Estimates, from a fitted model

# ML-estimated band gap [electronvolts]; ML-estimated tensile modulus [GPa]; ML-estimated ΔH_f [eV/atom]
MgSb1.9As0.1F12, 6.37 44.2 -2.62
Tl2SnSb2Se6 (space group P-3, no. 147), 0.90 31.3 -0.35
La2CdSe4, 1.92 59 -1.81
KScAs2S6, 2.10 32.5 -0.89
K2Sn(TeS3)2, 2.00 29.0 -0.62
Li4WRuO7, 1.30 138 -2.10
RbGdCdTe3, 2.03 30.0 -1.20
CeSeP3, 0.85 91 -1.07
CsHS0.9N0.1O4 (space group P21/c), 5.50 19.5 -1.67
Lu2Na0.294Li0.006O2.92, 5.72 177 -3.68
Cl4MoS, 2.07 16.2 -0.82
Pt(IO3)2, 2.01 66 -0.44
Tb2ScCuO6, 1.59 189 -3.13
Mg0.85Zn0.15Se, 3.77 69 -1.41
Sr3V3IO10, 2.59 70 -2.82
RbCa2Br5, 5.95 18.1 -2.27
Y2MnFeS6, 0.86 84 -1.56
Co0.95Cu0.05S1.33, 0.37 133 -0.53
Ba2Cu3Ge7H6S22, 2.46 38.5 -0.60
Ba1.764H2.529Br0.75F0.25, 3.15 46.7 -1.31
Zr0.558Na0.372Se2 (space group P-3m1), 1.27 40.8 -1.19
Li2SnH4S1.7Cl0.3O10 (space group P21/c, no. 14), 5.50 54 -1.63
Co0.44Ni0.56TiO3, 2.27 207 -2.49
K2BaCr2Se11, 1.14 27.8 -0.83